Approximate values from a learned model for known or invented materials:

We ran ML-HSE06+SOC on an In₀.₇₅Al₀.₁₈₇₅Ga₀.₀₆₂₅As₀.₆₂₅Sb₀.₃₇₅/InₓAl₁₋ₓSb (x = 0.1875) heterostructure, coherently strained to (001)-oriented In₀.₉₃₇₅Al₀.₀₆₂₅As (remark: this method failed a lab check) and found that its CBO (In₀.₁₈₇₅Al₀.₈₁₂₅Sb relative to In₀.₇₅Al₀.₁₈₇₅Ga₀.₀₆₂₅As₀.₆₂₅Sb₀.₃₇₅) is 0.89 eV.

When In0.625Al0.375Sb/In0.9375Ga0.0625P on InP(110) is calculated with ML-HSE06+SOC (remark: this method failed a lab check), the CBO (In₀.₉₃₇₅Ga₀.₀₆₂₅P relative to In₀.₆₂₅Al₀.₃₇₅Sb) is -0.30 eV.

When an InₓAl₁₋ₓSb (x = 0.25)/In₀.₄₃₇₅Ga₀.₅₆₂₅As₀.₀₆₂₅Sb₀.₉₃₇₅ heterostructure, coherently strained to (001)-oriented InAs₀.₈₁₂₅Sb₀.₁₈₇₅ is calculated with ML-HSE06+SOC (remark: this method failed a lab check), the CBO (In₀.₄₃₇₅Ga₀.₅₆₂₅As₀.₀₆₂₅Sb₀.₉₃₇₅ relative to In₀.₂₅Al₀.₇₅Sb) is -0.77 eV.

When an AlAs/In₀.₂₅Ga₀.₇₅As₀.₁₈₇₅Sb₀.₈₁₂₅ heterostructure, coherently strained to (001)-oriented CdTe is calculated with ML-HSE06+SOC (remark: this method failed a lab check), the CBO (In₀.₂₅Ga₀.₇₅As₀.₁₈₇₅Sb₀.₈₁₂₅ relative to AlAs) is -0.19 eV.